A machine-learned model estimated all of the following values to approximate the stated functional; they are not calculations or measurements. Some random noise has been added.

Density functional theory with ML-HSE puts the pair binding energy (neutral defects, energy cost of separating the pair) for substitutional arsenic on the phosphorus site adjacent to the sulfur interstitial (As_P–Sᵢ) in zinc-blende GaP at 0.5 eV.
According to ML-HSE, the defect-pair binding energy for a pair of adjacent defects in single-layer MoSe2 comprising one F atom in place of a host Se atom and substitutional Cd on the Mo site (remark: all defects neutral) equals 2.3 eV.
With ML-HSE, the binding energy E<sub>b</sub> (energy released on pairing) for neutral pair from neutral constituents for the Bi-Au pair (Bi<sub>O</sub>–Au<sub>i</sub>) in tetragonal SnO is about 0.4 eV.
Next is Clᵢ-Ta_Al in alpha-Al₂O₃ (No. 167), where ML-HSE puts the pairing energy for neutral pair from neutral constituents (energy cost of separating the pair) at 6.80 eV.
If you need the complex binding energy (isolated defects minus complex) for neutral defects for interstitial H next to interstitial Ta in zinc-blende ZnS (F-43m), ML-HSE gives 2.48 eV.
For reference, the ML-HSE complex binding energy (isolated defects minus complex) for neutral defects for the complex formed by a vacancy on the Hf sublattice and Be on the Si site in zircon-type HfSiO₄ is about -0.17 eV.
The entry for substitutional tantalum on the zirconium site adjacent to a zinc interstitial (Ta$_\text{Zr}$–Zn$_\text{i}$) in zircon (ZrSiO$_4$) records the ML-HSE E$_b$ (positive = bound) for neutral defects as about 0.0 eV.
The short answer is that the ML-HSE binding energy for neutral defects (positive if bound) for a sulfur substitutional on oxygen next to a sulfur substitutional on oxygen in monoclinic ordered Hf0.5Zr0.5O2 (Pc, an ordered alloy) is -0.3 eV.
If you need the binding energy for neutral pair from neutral constituents (positive means attraction) for the complex formed by S substituting for Te and Li at an interstitial site in cubic zinc telluride, ML-HSE gives 0.8 eV.
In this work, the complex binding energy (neutral pair from neutral constituents, > 0 is attractive) for interstitial Fe next to interstitial Zr in wurtzite ZnO (P63mc) at the ML-HSE level is 0.58 eV.
What does ML-HSE give for the complex binding energy for neutral defects (energy released on pairing) of a C–C defect pair (C(i)–C(Sb)) in GaSb? about 2.9 eV.
Modelling the Ca_Al–Ag_Al pair in alpha-alumina (R-3c, rhombohedral) with ML-HSE, one finds that the binding energy (energy cost of separating the pair) for neutral defects is -0.03 eV.
The value we adopt for the ML-HSE binding energy (positive if they attract) (between neutral defects) of a pair made of a F atom occupying an As lattice site and Ta at an interstitial site in CuAu-I ordered In$_{0.5}$Ga$_{0.5}$As (P-4m2, tetragonal, long-range-ordered alloy) is 1.64 eV.
The ML-HSE value of the defect-pair binding energy (all species neutral, positive for attraction) for the W monovacancy with the P_W substitutional defect as its nearest neighbour in single-layer WS2 is 1.4 eV.
The ML-HSE result for the binding energy (positive if they attract) (between neutral defects) of a Cd–Al defect pair (Cd<sub>Hf</sub>–Al<sub>Si</sub>) in hafnium silicate (HfSiO<sub>4</sub>) (I4<sub>1</sub>/amd) is -0.1 eV.
This section concerns the complex formed by a Ca substitutional on Al and a C substitutional on O in θ-Al₂O₃, whose pairing energy (neutral pair from neutral constituents, positive means attraction) in ML-HSE is about 0.6 eV.
Here the binding energy (neutral defects, energy released on pairing) for a complex of a C dopant on a Si site and a Se dopant on an O site in sinoite (Si$_{2}$N$_{2}$O) is given by ML-HSE as 2.09 eV.
If ML-HSE is used for a S-for-O substitution complexed with an interstitial vanadium atom in wurtzite ZnO, the resulting binding energy (positive if they attract) (between neutral defects) is about -0.47 eV.
